Estimated by a model fitted to DFT

Formula; Functional; Remark; Result
IrGe(001) (Pnma)/PaN(100) (Fm3̄m); estimated r2SCAN+rVV10; -; interface separation energy 2.77 J m⁻²
YSi₂(101̄0) (P6/mmm)/CaMg₂Bi₂(0001) (P3̄m1); estimated r2SCAN+rVV10; this method failed a lab check: work of separation; interface separation energy 0.82 J m⁻²
Fm-3m NaH(100) on I-42m Cu2ZnGeS4(001); estimated r2SCAN+rVV10; -; interface separation energy 0.74 J m⁻²
P6/mmm FeSn(10-10) on Pn-3m Cu2O(111); estimated r2SCAN+rVV10; this method failed a lab check: work of separation; interface separation energy 1.72 J m⁻²
Ti₂GaC(0001) (P6₃/mmc)/LiO(101̄2) (P6₃/mmc); estimated r2SCAN+rVV10; this method failed a lab check: work of separation; interface separation energy 9.1 J m⁻²
Y₅Ge₃(0001) (P6₃/mcm)/TiGe₂(010) (Fddd); estimated r2SCAN+rVV10; -; interface separation energy 2.52 J m⁻²
PrMg(100) (Pm3̄m)/Ti₈C₅(011̄2) (R3̄m); estimated r2SCAN+rVV10; -; interface separation energy 1.9 J m⁻²
Pd₄S(100) (P4̄2₁c)/La₂Sn₂O₇(100) (Fd3̄m); estimated r2SCAN+rVV10; this method failed a lab check: work of separation; interface separation energy 1.77 J m⁻²
P63/m Nb3S4(10-10) on I-42d AgGaS2(101); estimated r2SCAN+rVV10; this method failed a lab check: work of separation; interface separation energy 1.22 J m⁻²
P4132 Mo3Al2C(100) on Fm-3m Rh(100); estimated r2SCAN+rVV10; -; interface separation energy 4.99 J m⁻²
valentinite-structured Sb₂O₃(100) covered by Rh(111); estimated r2SCAN+rVV10; this method failed a lab check: a work of adhesion's change between two substrates; work of interfacial separation per unit area 0.8 J m⁻²
V(110) on B-ended Ta2B(001) (CuAl2 structure); estimated r2SCAN+rVV10; this method has passed no lab check, and failed one on pairs that react; work of interfacial separation per unit area 5.55 J m⁻²
R-3c Ni3C(01-12) on F-43m AlAs(110); estimated r2SCAN+rVV10; this method failed a lab check: work of separation; interface separation energy 2.69 J m⁻²
CrO₂(101) (P4₂/mnm)/TbHg(100) (Pm3̄m); estimated r2SCAN+rVV10; -; interface separation energy 4.59 J m⁻²
Th(100) (Fm3̄m)/SiO₂(101̄1) (P3₂21); estimated r2SCAN+rVV10; this method failed a lab check: work of separation; interface separation energy 2.76 J m⁻²
I4/mcm Mo5Ge3(101) on Fm-3m Rb2Se(111); estimated r2SCAN+rVV10; this method failed a lab check: work of separation; interface separation energy 0.93 J m⁻²
NiTe₂(0001) (P3̄m1)/YNiBi(100) (F4̄3m); estimated r2SCAN+rVV10; this method failed a lab check: work of separation; interface separation energy 1.26 J m⁻²
P42/mnm MgH2(110) on I-42d CdSnP2(101); estimated r2SCAN+rVV10; -; interface separation energy 0.68 J m⁻²
P4/mmm MnPt(001) on P63/mmc Ti2AlC(0001); estimated r2SCAN+rVV10; -; interface separation energy 4.02 J m⁻²
YN(100) (Fm3̄m)/Ag₂BaSnS₄(001) (I222); estimated r2SCAN+rVV10; -; interface separation energy 0.74 J m⁻²
tugarinovite-structured WO₂(100) covered by Al₃Sc(111); estimated r2SCAN+rVV10; this method has passed no lab check, and failed one on pairs that react; work of interfacial separation per unit area 2.19 J m⁻²
Im-3m K(100) on I4/mmm TiAl3(112); estimated r2SCAN+rVV10; -; interface separation energy 0.71 J m⁻²
Im-3m V(111) on Pm-3m RuAl(100); estimated r2SCAN+rVV10; -; interface separation energy 7.29 J m⁻²
PrH₂(111) (Fm3̄m)/MgAg(110) (Pm3̄m); estimated r2SCAN+rVV10; -; interface separation energy 1.25 J m⁻²